Machine-learning estimates, not calculations

ML-estimated r²SCAN+rVV10 predicts that tetragonal BaTiO3(100) on a cubic RbGeI3(100) substrate has a work of separation per unit area of 0.68 J/m2.
ML-estimated r²SCAN+rVV10 gives sulvanite-type Cu3VSe4(100) on a rhombohedral InF3(10-14) substrate a work of separation per unit area of 0.54 J/m2.
ML-estimated r²SCAN+rVV10 predicts that orthorhombic IrGe(011) on a tetragonal Ga2Te5(100) substrate (remark: this method failed a lab check: work of separation) has a work of separation per unit area of 0.83 J/m2.
ML-estimated r²SCAN+rVV10 predicts that P42/mnm TaO2(100) on P63/mmc Os(0001) has a work of separation per unit area of 2.25 J/m2.
ML-estimated r²SCAN+rVV10 gives P63/mmc Ru(10-10) on Pnma Sr2Si(001) (remark: this method failed a lab check: work of separation) a work of separation per unit area of 2.77 J/m2.
ML-estimated r²SCAN+rVV10 predicts that cubic BaMoO3(100) on a γ-AgI(100) substrate (remark: this method failed a lab check: work of separation) has a work of separation per unit area of 0.79 J/m2.
ML-estimated r²SCAN+rVV10 predicts that Pm-3m SrTl(111) on R-3 La4Ti3O12(0001) (remark: this method failed a lab check: work of separation) has a work of separation per unit area of 1.71 J/m2.
ML-estimated r²SCAN+rVV10 predicts that fcc Ac(111) on a cubic ZrO2(110) substrate (remark: this method failed a lab check: work of separation) has a work of separation per unit area of 1.63 J/m2.
ML-estimated r²SCAN+rVV10 gives hexagonal Tb(0001) on a trigonal CaIr2P2(10-10) substrate (remark: this method failed a lab check: work of separation) a work of separation per unit area of 3.09 J/m2.
ML-estimated r²SCAN+rVV10 gives cubic ThN(100) on a tetragonal Li2CN2(101) substrate (remark: this method failed a lab check: work of separation) a work of separation per unit area of 0.86 J/m2.
ML-estimated r²SCAN+rVV10 predicts that rhombohedral Ag3AsSe3(11-20) on a rhombohedral RbLaO2(10-14) substrate has a work of separation per unit area of 0.72 J/m2.
ML-estimated r²SCAN+rVV10 predicts that hexagonal SrAg5(0001) on a hexagonal perovskite Ba5Ta4O15(0001) substrate (remark: this method failed a lab check: work of separation) has a work of separation per unit area of 1.07 J/m2.
ML-estimated r²SCAN+rVV10 predicts that P6/mmm LaGa2(10-12) on Pm-3m BaSnO3(100) (remark: this method failed a lab check: work of separation) has a work of separation per unit area of 2.74 J/m2.
ML-estimated r²SCAN+rVV10 gives Ga(010) in contact with VB(101) (remark: this method has passed no lab check, and failed one on pairs that react) an interface separation energy of 2.89 J/m2.
ML-estimated r²SCAN+rVV10 gives rhombohedral B13C2(0001) on a hexagonal WN(0001) substrate a work of separation per unit area of 6.46 J/m2.
ML-estimated r²SCAN+rVV10 gives rhombohedral PdCoO2(0001) on a CsCl-type LiTl(110) substrate a work of separation per unit area of 3.51 J/m2.
ML-estimated r²SCAN+rVV10 gives monoclinic Cu2GeS3(010) on a tetragonal ZnGeP2(110) substrate a work of separation per unit area of 1.74 J/m2.
ML-estimated r²SCAN+rVV10 predicts that NiAl(110) on CaWO4(112) (scheelite structure) (remark: this method failed a lab check: a work of adhesion's change between two substrates) has an interface separation energy of 0.65 J/m2.
ML-estimated r²SCAN+rVV10 predicts that P63/mmc TiSe(10-10) on P4/mmm NbRu(110) has a work of separation per unit area of 2.74 J/m2.
ML-estimated r²SCAN+rVV10 gives tetragonal Ta5Si3(110) on a cubic Ir(111) substrate a work of separation per unit area of 5.35 J/m2.
ML-estimated r²SCAN+rVV10 gives fcc Ag(100) on a tetragonal MnF2(101) substrate (remark: this method failed a lab check: work of separation) a work of separation per unit area of 0.64 J/m2.
ML-estimated r²SCAN+rVV10 predicts that monoclinic LaVO4(010) on a monoclinic MgMoO4(110) substrate has a work of separation per unit area of 0.7 J/m2.
ML-estimated r²SCAN+rVV10 gives fcc Cu(100) on an orthorhombic La3TaO7(110) substrate (remark: this method failed a lab check: work of separation) a work of separation per unit area of 0.99 J/m2.
ML-estimated r²SCAN+rVV10 predicts that hexagonal BaAg5(0001) on a fcc Pt(111) substrate has a work of separation per unit area of 3.07 J/m2.
ML-estimated r²SCAN+rVV10 gives cubic GaAs(111)B on a rhombohedral KTbS2(0001) substrate a work of separation per unit area of 0.74 J/m2.
ML-estimated r²SCAN+rVV10 gives antifluorite Rh2P(110) on a tetragonal BaMoO4(001) substrate (remark: this method failed a lab check: work of separation) a work of separation per unit area of 0.78 J/m2.
ML-estimated r²SCAN+rVV10 gives tetragonal Mo5Si3(100) on a tetragonal HgI2(001) substrate (remark: this method failed a lab check: work of separation) a work of separation per unit area of 1.48 J/m2.
ML-estimated r²SCAN+rVV10 gives B2 TiTc(100) on a cubic CoSi(111) substrate a work of separation per unit area of 4.78 J/m2.
ML-estimated r²SCAN+rVV10 gives P4/nmm BiOCl(001) on Pm-3m K3OI(100) a work of separation per unit area of 0.51 J/m2.
ML-estimated r²SCAN+rVV10 predicts that tetragonal Ti5Te4(110) on a cubic SrF2(111) substrate (remark: this method failed a lab check: work of separation) has a work of separation per unit area of 0.46 J/m2.
ML-estimated r²SCAN+rVV10 predicts that hexagonal MoN(10-10) on a tetragonal BaTiO3(100) substrate (remark: this method failed a lab check: work of separation) has a work of separation per unit area of 2.32 J/m2.
ML-estimated r²SCAN+rVV10 predicts that monoclinic MoO2(100) on a trigonal Ta2C(0001) substrate has a work of separation per unit area of 3.79 J/m2.